Surrogate-model predictions for real and hypothetical materials (not simulated directly)

Mg3SiSnHgAs8 (Pmn21), (210) surface; ML-r²SCAN+rVV10; surface energy per unit area 0.7 J/m²
Al4GaP5 (#44), substitutional chromium on the gallium site, at the allowed chemical potentials that minimize its formation energy; ML-r²SCAN with HSE06 band edges (remark: further charges may be stable); formation energy for E_F in the middle of the band gap 1.6 eV
KGd3MgHfO8 (P-421m); ML-DFT-r2SCAN; ε_∞ 3.8
Pt7Cu2Mg6 (#119); ML-DFT-r2SCAN; Drude plasma frequency 5.5 eV
TiZr6Y17O36 (#1); ML-DFT-r2SCAN; m_h 13 m_e
PtO5As (#15); ML-DFT-HSE06; estimated energy band gap 0.2 eV
NbBe7I7O21F12 (#1); ML-r²SCAN+rVV10; estimated energy band gap 3.9 eV
anticotunnite Cs2Se; ML-r²SCAN and r²SCAN+rVV10; ε_∞ 3.8
amorphous Sn70Cr15Zr15 oxide; ML-r²SCAN+rVV10 (remark: a learned potential made the glass); material density 6.1 g/cm^3
non-crystalline La–Cu–Si (68 at.% La, 14 at.% Cu and 18 at.% Si); ML-DFT-r2SCAN (remark: a learned potential made the glass; the modulus is about 15% above a fully relaxed glass's); Young's modulus (Y) 36 GPa
amorphous Si55Hf45 oxide; ML-r²SCAN+rVV10 (remark: a learned potential made the glass); material density 5.2 g/cm^3
lanthanum lutetium oxide glass (La0.85Lu0.15O1.5); ML-r²SCAN with HSE06's shift (remark: a learned potential made the glass; this method failed a lab check); estimated E_Tauc 4.8 eV
Li2CdGeO3S (Cm), Sc on Cd's site; ML-r²SCAN+rVV10 with HSE06 band edges (remark: further charges may be stable); trap level E_t − E_v (+/0) 3.3 eV
Sb (01-12)/1L h-BN; ML-r²SCAN+rVV10; W_ad (unrelaxed) 0.3 J/m²
Hf2Th4TiTe7 (P-62m); ML-r²SCAN+D4; formation energy per atom -1.1 eV/atom
orthorhombic Pb2OClF (111) deposited on rhombohedral B6As (10-11); ML-r²SCAN+rVV10 with HSE06 band edges; valence band offset of Pb2OClF with respect to B6As -0.6 eV